Calculated results with some random noise added

{"compound": "monoclinic HfO2", "system": "complex of C at an O site and substitutional Y on the Hf sublattice", "method": "approximate HSE06", "binding energy (Fermi level at the conduction band's bottom) [eV]": -1.34}
{"compound": "rutile TiO2", "space_group": "P42/mnm", "system": "V_O vacancy beside a F atom occupying an O site", "method": "approximate HSE06", "remark": "sensitive to the host's soft mode", "fixed-charge binding energy (q = +1) [eV]": -0.06}
{"compound": "HfZrO4", "space_group": "Pc", "system": "Ga_Hf substitution paired with a vacant O site, an ordered alloy", "method": "approximate HSE06", "binding energy (attraction positive) for Ga_Hf(-1) + v_O(+2) → Ga_Hf–v_O(+1) [eV]": 1.16}
{"compound": "wurtzite GaN", "system": "B_Ga-Ge_Ga complex", "method": "approximate HSE06", "binding energy of the pair in charge state +1 [eV]": 0.25}
{"compound": "α-Al2O3", "system": "La on Al's site next to Ti on Al's site", "method": "approximate HSE06", "binding energy of the +3 complex [eV]": -0.22}
{"compound": "monoclinic Ga2O3", "system": "first-neighbour pair formed by the Ti-on-Ga substitution and F substituting for O", "method": "approximate HSE06", "binding energy (positive if they attract) (F_O(+1) + Ti_Ga(0) → F_O–Ti_Ga(+1)) [eV]": 0.43}
{"compound": "4H-SiC", "system": "first-neighbour pair formed by the Ge-on-Si substitution and the O interstitial", "method": "approximate HSE06", "equilibrium binding energy at mid-gap [eV]": 0.09}
{"compound": "monoclinic ZrO2", "system": "Mg_Zr-Sc_Zr complex", "method": "approximate HSE06", "complex binding energy for total charge -3 [eV]": -0.57}